monoclinic Cr3LuLa2Br3O12 [P2_1/c] | ML-evGW0 | estimated band gap: 3.37 eV
rhombohedral Hf3C [R-3m] | ML-DFT-PBEsol | formation energy: -0.47 eV per atom
Li5InPb [R3m], (11-20) surface | ML-RPBE | ΔE_CO* (RPBE): -0.59 eV
ZnAl2O4 [Imma], Al and Zn on each other's sites, charge: 0 | ML-DFT-r2SCAN | site-exchange energy for two neighboring atoms: -0.02 eV
rhombohedral Hf5Ge2As2 [R-3m], (10-14) face | an ML model of the study of adsorption in HSE06+D4 (starting from r²SCAN's structures) | H2O adsorption energy (HSE06+D4): -1.22 eV
triclinic ScAuBaSe2S [P-1] | ML-DFT-r2SCAN | lattice contribution to the thermal conductivity at 300 K (directional average, single isotope per element, r2SCAN + BTE): 1.02 W/mK
orthorhombic TaGaMg2N4 [Pmn2_1] | ML-DFT-HSE06 | estimated band gap: 4.36 eV
MgScVO4 [Imma] | ML-r²SCAN+U | bulk modulus B: 168 GPa
monoclinic Rb2SiSe3 [C2/m] | ML-r²SCAN+rVV10 | G: 7.4 GPa
orthorhombic Ga2InN3 [Cmc2_1] | ML-HSEsol | high-frequency relative permittivity: 5.65
cubic PtSbSe [P2_13] | ML-DFT-r2SCAN | bulk modulus B: 109 GPa
tetragonal Sn2BeMgAs4 [I-4], Al substitutional on Mg | ML-r²SCAN+rVV10 with HSE06 band edges (remark: further charges may be stable) | (+/0) level relative to the valence band maximum: 1.25 eV
a-Pb0.59Hf0.26Si0.15Ox | ML-r²SCAN+rVV10 (remark: a learned potential made the glass) | elastic modulus (E): 47.5 GPa
ZrAs on top of GaN (0001) | ML-r²SCAN with HSE06 band edges (remark: this method failed a lab check) | n-SBH: 0.84 eV
orthorhombic CdLu6GeO12 [Pcca] | ML-DFT-HSE06 | formation energy: -3.12 eV per atom
a-SiO2/(La,V)O_x/a-HfO2 (La:V = 75:25 in the interlayer) | ML-DFT-r2SCAN (remark: a learned potential made the glass; this method failed a lab check; the HfO2 is largely crystalline) | threshold voltage shift: -0.502 V
interface of In0.25Ga0.75As0.6875Sb0.3125 with In0.6875Al0.25Ga0.0625As, coherently strained to (001)-oriented GaSb | ML-HSE06+SOC (remark: this method failed a lab check) | electron barrier from In0.25Ga0.75As0.6875Sb0.3125 into In0.6875Al0.25Ga0.0625As: 0.07 eV
4H-SiC channel with an a-Hf0.9Sc0.1O1.95 dielectric | ML-r²SCAN with hybrid band edges (remark: a learned potential made the glass; this method failed a lab check) | conduction band offset (Hf0.9Sc0.1O1.95 minus 4H-SiC): 0.86 eV
cubic Hf2C [Im-3m], neutral Hf vacancy, in the hafnium-rich limit | ML-DFT-r2SCAN | defect formation enthalpy ΔH_f: 4.87 eV
amorphous Sb21Ga15As16Se48 | ML-r²SCAN+D3 (remark: a learned potential made the glass) | form. energy: -0.26 eV per atom
Tm on AlGaN2(0001) | ML-DFT-r2SCAN | interface energy: -2.46 J/m²
monoclinic C16H16Cl2O2Sn [Cc], neutral O vacancy, in the oxygen-rich limit | ML-r²SCAN+rVV10 | defect formation enthalpy ΔH_f: 2.93 eV
a-Ga–Sb–Te–Se (18 at.% Ga, 25 at.% Sb, 42 at.% Te and 15 at.% Se) | ML-r²SCAN+D3 (remark: a learned potential made the glass) | form. energy: -0.19 eV per atom
LiTaO3 (10−10) with a Ni (111) overlayer | ML-r²SCAN+rVV10 (remark: this method failed a lab check) | work of separation W_sep: 1.30 J/m²